Ga₀.₂₅Al₀.₇₅As–Ga₀.₄₃₇₅Al₀.₅₆₂₅As heterointerface, coherently strained to (001)-oriented GaAs by ML-HSE06+SOC (remark: this method failed a lab check) -> E_c(Al₀.₅₆₂₅Ga₀.₄₃₇₅As) - E_c(Al₀.₇₅Ga₀.₂₅As) 0.11 eV